Estimates, from a fitted model

For each compound: ML-estimated band gap [eV]; ML-estimated highest zone-center phonon frequency [cm^-1]; ML-estimated thermal conductivity [W/mK]; ML-estimated bulk modulus [GPa]
BiSe0.3Te0.7IO3 = 2.50 690 0.71 38
In0.1Y0.9S3 = 2.21 480 2.3 48
YbAl2GePO9 = 4.35 1100 3.5 130
CrV0.9P0.1O4 = 2.55 960 6.4 90
Ce0.97Gd0.03O2 = 3.23 490 10 210
FeSeBr6 = 2.07 280 0.9 11
Cs2AgScBr6 = 3.52 230 0.41 21
ErCdAgO3 = 2.76 580 2.9 120
Os0.02Ru0.98AsS = 1.13 450 13 150
CaSb2H4O8 = 4.16 2300 2.4 73
Al2Te2S = 2.55 470 2.1 31
BaHf0.4HgSn0.6S4 = 2.51 390 0.48 37
BaAl2Ga2O7 = 5.34 910 3.1 90
Ba2Sn = 0.66 110 0.70 22
TmMgAg6As3O9 = 2.35 760 0.63 74
CsPb0.6Sn0.4I3 = 1.36 110 0.28 14